Properties predicted by machine learning for real and hypothetical materials

Task: estimate the ML-r²SCAN with HSE06's shift result for non-crystalline HfO2–La2O3–Al2O3 (77.3 mol% HfO2, 16.6 mol% La2O3, 6.1 mol% Al2O3) (remark: a learned potential made the glass; this method failed a lab check).
Answer: estimated Tauc gap 5.5 eV

Q: What does ML-HSE06 give for non-crystalline Y2O3–SiO2–Ta2O5 (36.6 mol% Y2O3, 50.7 mol% SiO2, 12.7 mol% Ta2O5) (remark: a learned potential made the glass)?
A: The estimated gap with tail states is 5.3 eV.

Q: What does ML-r²SCAN give for non-crystalline Al2O3-ZnO (molar ratio 70.9:29.1) (remark: a learned potential made the glass)?
A: The static dielectric constant is 9.

Q: What does ML-HSE06 give for a (1 1 1)-oriented surface of monoclinic Zn2P2O7 (space group C2/c) (from the bulk band edges)?
A: The ionization potential is 9.0 eV.

Q: What does ML-r²SCAN give for tetragonal Ag12InTl3TeSe9 (space group I4/mmm)?
A: The bulk modulus is 43 GPa.

Q: What does ML-r²SCAN+rVV10 with HSE06 band edges give for the InGaP2 (112) [zincblende (110)]/InP (110) interface?
A: The valence offset (film less substrate) is 0.1 eV.

Q: What does ML-r²SCAN give for monoclinic InBPdF8 (space group P2_1/c) (temperature: 300)?
A: The mean lattice thermal conductivity with one isotope of each element at 300 K by the Boltzmann equation in r2SCAN is 1.3 W/(m K).

Q: What does an ML model of a dielectric-dependent hybrid+SOC give for PbZrO3/BaTi0.25Ge0.75O3 on Ba0.5Pb0.5TiO3(001) (remark: this method failed a lab check)?
A: The hole barrier from the first layer into the second is 0.8 eV.